ML-r2SCAN predicts that Cu5Mn3B5O17 (space group P63/mmc) has an electron density-of-states effective mass of 6.0 mₑ. ML-r2SCAN predicts that Sc2SrO4 (space group Cmcm) has an electron density-of-states effective mass of 0.91 mₑ. ML-r2SCAN gives CoCaOTe (space group Cmc21) an electron density-of-states effective mass of 7.2 mₑ. ML-r2SCAN gives CaB2N6 (space group Fmm2) an electron density-of-states effective mass of 2.37 mₑ. ML-r2SCAN gives BiFrO4 (space group P2/c) an electron density-of-states effective mass of 1.41 mₑ. ML-r2SCAN predicts that NdRh3B4O12 (space group P21/c) has an electron density-of-states effective mass of 4.4 mₑ. ML-r2SCAN gives WTiCaSr3O9 (space group P1) an electron density-of-states effective mass of 2.03 mₑ. ML-r2SCAN+U gives Sr2NaClF8 (space group P21/c) an electron density-of-states effective mass of 12.0 mₑ. ML-r2SCAN gives MoLi6O6 (space group R-3) an electron density-of-states effective mass of 5.9 mₑ. ML-r2SCAN gives CuCaAs (space group P63mc) an electron density-of-states effective mass of 1.72 mₑ. ML-r2SCAN+U gives Ga2Mo3Sb3O14 (space group C2/m) an electron density-of-states effective mass of 3.4 mₑ. ML-r2SCAN+rVV10 predicts that B5H17S2N3O9 (space group I4mm) has an electron density-of-states effective mass of 2.8 mₑ.